Compound, Space group, System, Theory, Remark, Result
Pnma Sr2Ge(001) on Im-3m Ta(110), -, -, ML-r²SCAN+rVV10, this method failed a lab check, work of separation 1.94 J/m²
barium calcium germanide (BaCa2Ge2), P21/m, (12-3)-oriented surface, ML-r2SCAN, -, surface energy 0.63 J/m²
ScAg4/InAlAs2(110) metal-semiconductor junction, -, -, ML-r²SCAN with HSE06 band edges, this method failed a lab check, electron barrier 0.36 eV
Fm-3m ZrO2(111) deposited on P-4m2 Ga2AsP(001) [zincblende (100)], -, -, ML-r²SCAN+rVV10, this method failed a lab check, work of separation 0.75 J/m²
amorphous Si44La35Al21 oxynitride with 10% N, -, -, an ML model of a learned potential, -, density 4.12 g/cm³
(11-23)-oriented Zn4TeO3 surface, R3m, -, ML-RPBE, -, adsorption energy of H by RPBE 0.09 eV
P-3m1 Pr2O3(0001) on I4/mcm KInTe2(100), -, -, ML-r²SCAN+rVV10, this method failed a lab check, work of separation 0.32 J/m²
2L-MnAs2Te4, -, -, ML-r²SCAN+rVV10, this method failed a lab check, work of separation 0.332 J/m²
Zn(0001)–matlockite-type BiOCl(001) interface, -, -, ML-r²SCAN+rVV10, this method failed a lab check, work of separation 0.33 J/m²
Ti(0001)–pseudobrookite-type Ta3N5(110) interface, -, -, ML-r²SCAN+rVV10, this method failed a lab check, work of separation 3.76 J/m²
2L-SnAsSe3, -, -, ML-r²SCAN+rVV10, this method failed a lab check, work of separation 0.324 J/m²
potassium sodium vanadium fluoride (K2NaV3F12), R-3, "(11-20)-oriented surface, from the bulk band edges", ML-r²SCAN+U, -, ionization potential 5.87 eV
KTa0.5Nb0.5O3/LaLu0.75Y0.25O3 on SrTiO3(001), -, -, an ML model of a dielectric-dependent hybrid + SOC, this method failed a lab check, hole barrier from the first layer into the second -0.58 eV
potassium sodium molybdenum sulfide (KNaMoS4), P21/m, -, ML-r²SCAN+rVV10, -, mean electron effective mass 1.44 electron masses
tin molybdenum phosphide (Sn9Mo4P23), P3, -, ML-HSE06+D3, -, predicted band gap 0.05 eV
"junction between YLuO3 and SrHf0.25Ti0.75O3, pseudomorphic on PbHf0.75Sn0.25O3(001)", -, -, an ML model of a dielectric-dependent hybrid + SOC, this method failed a lab check, hole barrier from the first layer into the second 0.18 eV
glassy Si27.6Al7.1La2.6O48.9N13.8, -, -, ML-r2SCAN, a learned potential made the glass, formation energy -2.54 eV/atom
a-Al0.9Nb0.1O1.6 on a Si substrate, -, -, ML-r²SCAN with hybrid band edges, a learned potential made the glass; this method failed a lab check, electron barrier 1.20 eV
1L WSe2/VN(100) interface, -, -, ML-r²SCAN+rVV10, -, unrelaxed work of separation 0.53 J/m²
indium aluminum nitride (InAlN2), P3m1, (11-20)-oriented surface, ML-r2SCAN, -, ionization potential 5.33 eV
1L MoSi2N4/Ag(111) interface, -, -, ML-r²SCAN+rVV10, -, unrelaxed work of separation 0.45 J/m²
KLuSe2, R-3m, -, ML-r2SCAN, -, electronic permittivity by r2SCAN 5.04
strontium manganese zinc sulfide (SrMn2ZnS4), Pnma, "(001)-oriented surface, from the bulk band edges", ML-r2SCAN, -, ionization potential 5.83 eV
Ia-3 Sc2O3(100) grown on Fd-3m Si(100), -, -, ML-r²SCAN+rVV10 with HSE06 band edges, -, valence offset (film less substrate) -3.60 eV